At the ML-HSE06 hybrid DFT level, a (100) slab of Ba2NpCu5S6 (barium neptunium copper sulfide) (No. 12) (from the bulk band edges) shows an ionization potential of 3.52 eV.